Surrogate-model predictions

Compound, Symmetry, Case, Functional, Result
zinc-blende aluminium arsenide, F-43m, pair made of a Hf atom occupying an Al lattice site and a N atom occupying an As lattice site, estimated HSE06, binding energy (energy released on pairing) for Fermi level in the middle of the gap 0.32 eV
alpha-quartz SiO2, P3221, C on Si's site next to Nb on Si's site, estimated HSE06, binding energy (energy released on pairing) for neutral pair from neutral constituents 0.98 eV
wurtzite zinc monoxide, P6_3mc, pair made of a Ti atom occupying a Zn lattice site and interstitial Li, ML-estimated HSE06, binding energy (energy released on pairing) for Ti_{Zn}⁺ + Li_{i}⁺ -> (Ti_{Zn}–Li_{i})²⁺ -0.56 eV
zinc-blende SiGe, F-43m, "O on Si's site next to interstitial F, an ordered alloy", ML-predicted HSE06, binding energy (energy released on pairing) for neutral pair from neutral constituents 1.97 eV
beta-gallia, C2/m, pair made of an O vacancy defect and interstitial Cu, ML-predicted HSE06, binding energy (energy released on pairing) for Vac_{O}²⁺ + Cu_{i}⁺ -> (Vac_{O}–Cu_{i})³⁺ -0.21 eV
elemental silicon-I, -, pair made of interstitial Cl and interstitial Mn, ML-predicted HSE06, binding energy (energy released on pairing) for neutral pair from neutral constituents 1.31 eV
bixbyite scandium(III) oxide, -, pair made of a Ge atom occupying a Sc lattice site and interstitial Fe, surrogate HSE06, binding energy (energy released on pairing) for neutral pair from neutral constituents 1.89 eV
bixbyite indium sesquioxide, -, pair made of a Si atom occupying an In lattice site and interstitial Cl, estimated HSE06, binding energy (energy released on pairing) for neutral pair from neutral constituents 0.3 eV
anatase titanium(IV) oxide, I4_1/amd, pair made of a Br atom occupying an O lattice site and interstitial Mn, estimated HSE06, binding energy (energy released on pairing) for Br_{O}⁺ + Mn_{i}³⁺ -> (Br_{O}–Mn_{i})⁴⁺ -0.29 eV
4H-carborundum, -, pair made of a Ga atom occupying a C lattice site and a vanadium atom occupying a Si lattice site, ML-predicted HSE06, binding energy (energy released on pairing) for Ga_{C}⁰ + vanadium_{Si}⁰ -> (Ga_{C}–vanadium_{Si})⁰ 1.52 eV
wurtzite AlN, P63mc, Fe on Al's site next to Y on Al's site, estimated HSE06, binding energy (energy released on pairing) for Fe_{Al}⁰ + Y_{Al}⁰ -> (Fe_{Al}–Y_{Al})⁰ 0.09 eV
hafnon (hafnium(IV) silicate), -, pair made of a Fe atom occupying a Si lattice site and a Ga atom occupying a Si lattice site, ML-HSE06, binding energy (energy released on pairing) for neutral pair from neutral constituents 0.9 eV